These notes report only estimates from a machine-learned model of what the named methods would give, not calculations or measurements. Some random noise has been added.

ML-predicted HSE06 hybrid DFT predicts the binding energy (positive if they attract) (between neutral defects) for a Ru interstitial defect paired with a Sc dopant on a Si site in zinc-blende Si₀.₅Ge₀.₅ (ordered alloy) to be about 1.95 eV.
Checked the ML-predicted HSE06 hybrid DFT association energy for neutral defects (energy released on pairing) for a complex of Zn substituting for Si and the Ta interstitial (Zn_Si–Ta_i) in zinc-blende Si0.5Ge0.5 (F-43m, No. 216, ordered alloy) and got about 1.8 eV.
The ML-predicted HSE06 hybrid DFT number for the pairing energy for neutral pair from neutral constituents (energy cost of separating the pair) of F on Ge's site next to interstitial Mn in diamond-cubic Ge (Fd-3m) is about 2.23 eV.
ML-predicted HSE06 hybrid DFT | the (Naᵢ + Fe(Si)) complex in diamond cubic elemental silicon | binding energy of the complex (neutral pair from neutral constituents, energy released on pairing) | 1.2 eV
For a system consisting of substitutional B neighboring substitutional Mo in elemental silicon, the ML-predicted HSE06 hybrid DFT binding energy E$_b$ (neutral defects, positive if bound) is 0.7 eV.
ML-predicted HSE06 hybrid DFT | the molybdenum–molybdenum complex (Mo_i–Mo_Ge) in diamond-cubic Ge (Fd-3m) | pairing energy for neutral pair from neutral constituents (positive if bound) | about 2.2 eV
Here the full dissociation energy (cost of separating the cluster into a vacancy and individual dopants, all neutral) for a vacancy whose nearest neighbours include three Be and one Sn in Si-I is given by ML-predicted HSE06 hybrid DFT as 5.46 eV.
In the case of a Na–Hf defect pair (NaSi–HfSi) in silicon-I, the complex binding energy for neutral pair from neutral constituents (energy cost of separating the pair) from ML-predicted HSE06 hybrid DFT is about 2.5 eV.
Going by ML-predicted HSE06 hybrid DFT, the binding energy (positive if they attract) (between neutral defects) for the carbon–barium complex (C_{Ge}–Ba_{Ge}) in diamond-cubic Ge (Fd-3m, No. 227) should be about 1.2 eV.
According to ML-predicted HSE06 hybrid DFT, the binding energy (positive if they attract) (between neutral defects) for a defect pair of a scandium atom occupying a germanium lattice site and a gold atom occupying a silicon lattice site (ScGe–AuSi) in zinc-blende Si₀.₅Ge₀.₅ (F4̄3m, ordered arrangement of the alloy atoms) equals 1.7 eV.
We consider a vacancy of Ge next to Pd on Si's site in zinc-blende SiGe (F-43m, an ordered alloy), for which the ML-predicted HSE06 hybrid DFT binding energy (positive if they attract) (between neutral defects) is 2.4 eV.
With exchange and correlation described by ML-predicted HSE06 hybrid DFT, the pair binding energy for neutral defects (energy cost of separating the pair) for Ca on Ge's site next to Cr on Ge's site in zinc-blende SiGe (F-43m, an ordered alloy) is 1.31 eV.
Here the binding energy (positive if they attract) (between neutral defects) for As on Ge's site next to Y on Ge's site in zinc-blende SiGe (F-43m, an ordered alloy) is given by ML-predicted HSE06 hybrid DFT as about 1.2 eV.
